Surrogate-model predictions

{"formula": "BaAg5(0001) [P6/mmm]/Ta5N6(0001) [P63/mcm]", "xc": "ML-predicted r²SCAN+rVV10", "W_sep [J/m²]": 1.95}
{"formula": "RuAl(110) on La2SiO5(−101) (X1 oxyorthosilicate structure)", "xc": "ML-predicted r²SCAN+rVV10", "remark": "this method failed a lab check: a work of adhesion's change between two substrates", "W_sep [J/m²]": 1.21}
{"formula": "Cu(100) [Fm-3m]/VB(001) [Cmcm]", "xc": "ML-predicted r²SCAN+rVV10", "W_sep [J/m²]": 3.8}
{"formula": "PtTe(0001) [R-3m]/Ti5Al2C3(0001) [R-3m]", "xc": "ML-predicted r²SCAN+rVV10", "W_sep [J/m²]": 2.71}
{"formula": "ThTe(111) [Pm-3m]/Mg2PN3(100) [Cmc21]", "xc": "ML-predicted r²SCAN+rVV10", "remark": "this method failed a lab check: work of separation", "W_sep [J/m²]": 1.45}
{"formula": "Cu3Au(111)/B-terminated TiB2(0001) interface", "xc": "ML-predicted r²SCAN+rVV10", "remark": "this method has passed no lab check, and failed one on pairs that react", "W_sep [J/m²]": 3.63}
{"formula": "W(110) [Pm-3n]/Au(110) [Fm-3m]", "xc": "ML-predicted r²SCAN+rVV10", "W_sep [J/m²]": 4.13}
{"formula": "Sr(10-11) [P63/mmc]/RuAl(110) [Pm-3m]", "xc": "ML-predicted r²SCAN+rVV10", "W_sep [J/m²]": 2.23}
{"formula": "LaOF(001) [P4/nmm]/SmSF(001) [P4/nmm]", "xc": "ML-predicted r²SCAN+rVV10", "W_sep [J/m²]": 1.49}
{"formula": "FeRh(100) [Pm-3m]/LaAlO3(10-14) [R-3c]", "xc": "ML-predicted r²SCAN+rVV10", "remark": "this method failed a lab check: work of separation", "W_sep [J/m²]": 1.71}
{"formula": "Ag(111) [Fm-3m]/LaRh2(110) [Fd-3m]", "xc": "ML-predicted r²SCAN+rVV10", "W_sep [J/m²]": 2.32}
{"formula": "Ni3P(100) [I-4]/RbO(001) [Immm]", "xc": "ML-predicted r²SCAN+rVV10", "remark": "this method failed a lab check: work of separation", "W_sep [J/m²]": 0.53}
{"formula": "Fe3Si(100) [Fm-3m]/ZnGeAs2(100) [I-42d]", "xc": "ML-predicted r²SCAN+rVV10", "remark": "this method failed a lab check: work of separation", "W_sep [J/m²]": 2.83}
{"formula": "P6422 TaSi2(10-11) on Pnnm CaBr2(100)", "xc": "ML-predicted r²SCAN+rVV10", "remark": "this method failed a lab check: work of separation", "W_sep [J/m²]": 0.42}
{"formula": "Au(111) [Fm-3m]/TaRu(110) [P4/mmm]", "xc": "ML-predicted r²SCAN+rVV10", "W_sep [J/m²]": 3.47}
{"formula": "Zr(0001) [P63/mmc]/Ti2InN(0001) [P63/mmc]", "xc": "ML-predicted r²SCAN+rVV10", "W_sep [J/m²]": 4.01}